trigonal Mg₈N₃NbRh₁₄ (P3̄m1) was studied in ML-r²SCAN, where its volume equals 14 Å³ per atom.